Values estimated by a neural network for real and hypothetical materials

Calculations on a film of LiNbO$_{2}$ (0001) (P6$_{3}$/mmc) on MoTe$_{2}$ (0001) (P6$_{3}$/mmc) with ML-r²SCAN+rVV10 with HSE06 band edges yield a VBO (LiNbO$_{2}$ relative to MoTe$_{2}$) of 0.9 eV.
Calculations on a film of PrBr$_{3}$ (10$\bar{1}$0) (P6$_{3}$/m) on CuBS$_{2}$ (110) (I$\bar{4}$2d) with ML-r²SCAN+rVV10 with HSE06 band edges (remark: 4f levels left out) yield a VBO (PrBr$_{3}$ relative to CuBS$_{2}$) of -1.6 eV.
With ML-r²SCAN+rVV10 with HSE06 band edges, we obtain for a film of TlAgTe (100) (Pnma) on GaAs (110) (F$\bar{4}$3m) a VBO (TlAgTe relative to GaAs) of 0.2 eV.
With ML-r²SCAN+rVV10 with HSE06 band edges, we obtain for a film of ZnS (100) (F$\bar{4}$3m) on GaAs (110) (F$\bar{4}$3m) a VBO (ZnS relative to GaAs) of -1.4 eV.
With ML-r²SCAN+rVV10 with HSE06 band edges, we obtain for a film of VFeSb (110) (F$\bar{4}$3m) on GeO$_{2}$ (110) (P4$_{2}$/mnm) a VBO (VFeSb relative to GeO$_{2}$) of 2.7 eV.
Calculations on P42/mnm MnF2(110) on Pm-3m Hg3NF3(100), fit 2 with ML-r²SCAN+rVV10 with HSE06 band edges yield a VBO (MnF$_{2}$ relative to Hg$_{3}$NF$_{3}$) of -0.2 eV.
Calculations on a film of Sr$_{2}$GeSe$_{4}$ (010) (Ama2) on ZnTe (100) (F$\bar{4}$3m) with ML-r²SCAN+rVV10 with HSE06 band edges yield a VBO (Sr$_{2}$GeSe$_{4}$ relative to ZnTe) of -1.2 eV.
With ML-r²SCAN+rVV10 with HSE06 band edges, we obtain for a film of CaMg$_{2}$Sb$_{2}$ (10$\bar{1}$1) (P$\bar{3}$m1) on MoTe$_{2}$ (0001) (P6$_{3}$/mmc) a VBO (CaMg$_{2}$Sb$_{2}$ relative to MoTe$_{2}$) of 1.0 eV.
With ML-r²SCAN+rVV10 with HSE06 band edges, we obtain for P42/nmc HfO2(100) on P21/c Ca3WO6(10-1) a VBO (HfO$_{2}$ relative to Ca$_{3}$WO$_{6}$) of 0.0 eV.
With ML-r²SCAN+rVV10 with HSE06 band edges, we obtain for a film of NaH (100) (Fm$\bar{3}$m) on HfO$_{2}$ (11$\bar{1}$) (P2$_{1}$/c) a VBO (NaH relative to HfO$_{2}$) of 1.2 eV.
Calculations on a film of Ge (110) (Fd$\bar{3}$m) on Sr$_{2}$SnS$_{4}$ (010) (Ama2) with ML-r²SCAN+rVV10 with HSE06 band edges yield a VBO (Ge relative to Sr$_{2}$SnS$_{4}$) of 2.3 eV.
With ML-r²SCAN+rVV10 with HSE06 band edges, we obtain for a film of ZrSe$_{3}$ (001) (P2$_{1}$/m) on AlSb (110) (F$\bar{4}$3m) a VBO (ZrSe$_{3}$ relative to AlSb) of -0.4 eV.
With ML-r²SCAN+rVV10 with HSE06 band edges, we obtain for a film of KMgF$_{3}$ (100) (Pm$\bar{3}$m) on SrBi$_{2}$O$_{4}$ (100) (C2/m) a VBO (KMgF$_{3}$ relative to SrBi$_{2}$O$_{4}$) of -3.5 eV.
With ML-r²SCAN+rVV10 with HSE06 band edges, we obtain for a film of Cs$_{2}$S (001) (Pnma) on Si (111) (Fd$\bar{3}$m), coincidence cell 2 a VBO (Cs$_{2}$S relative to Si) of -1.2 eV.
With ML-r²SCAN+rVV10 with HSE06 band edges, we obtain for Fm-3m SrF2(111) on Cmc21 Cs2S3(010) a VBO (SrF$_{2}$ relative to Cs$_{2}$S$_{3}$) of -5.2 eV.
With ML-r²SCAN+rVV10 with HSE06 band edges, we obtain for a film of SiC$_{2}$N$_{4}$ (110) (Pn$\bar{3}$m) on SrBiO$_{3}$ (10$\bar{1}$) (P2$_{1}$/c) a VBO (SiC$_{2}$N$_{4}$ relative to SrBiO$_{3}$) of -1.5 eV.